Surrogate-model predictions

According to estimated HSE06, Ti on Al's site next to interstitial C in α-Al2O3 (R-3c) (remark: shallow levels aren't counted) has a transition level above valence band (-1/-2) of 5.95 eV.
According to ML-estimated HSE06, Be on Hf's site next to Na on Hf's site in monoclinic HfO2 (P21/c) (remark: shallow levels aren't counted) has a transition level below conduction band (-3/-5) of 3.11 eV.
At the ML-HSE06 level, Si on C's site next to a vacancy of Si in 4H-SiC (P63mc) shows a binding energy (positive if they attract) (Si_C(0) + v_Si(-2) → Si_C–v_Si(-2)) of 2.52 eV.
According to estimated r2SCAN, Si migration by the interstitial mechanism in ZrO2 (P42/nmc) (tetragonal, charge 0) has a migration barrier of 1.39 eV.